Compound, Symmetry, System, Theory, Valence band maximum below the vacuum level [eV]
LuBiCl₆(101) slab, #5, -, ML-r²SCAN+rVV10, 7.8
K₂MgZn₂B₂H₁₀(110) slab, #12, -, ML-DFT-r2SCAN, 5.4
KAl(SeO₄)₂(11-20) slab, #147, -, ML-DFT-r2SCAN, 8.3
Cs₂Hf₃O₆(O₂), #2, (001)-oriented surface, ML-DFT-r2SCAN, 3.1
Ca₂SiO₄(101) slab, #74, -, ML-DFT-r2SCAN, 3.6
LiBiO₂(010) slab, #14, -, ML-r²SCAN+rVV10, 5.2
GdGaO₃(11-20) slab, #185, -, ML-r²SCAN+rVV10, 6.0
Mg₂Sc₄TiP₂O₁₅(100) slab, #1, -, ML-DFT-r2SCAN, 6.7
SrCa₂SnSe₄(110) slab, #10, -, ML-r²SCAN+rVV10, 4.4
LuHfTaN₄(100) slab, #62, -, ML-DFT-r2SCAN, 4.3
Na₃HfGa₁₂Ag₁₁Se₁₅S₁₂(20-1) slab, #4, -, ML-DFT-r2SCAN, 5.5
NiMg₄O₅(10-2) slab, #12, -, ML-r²SCAN+U, 4.9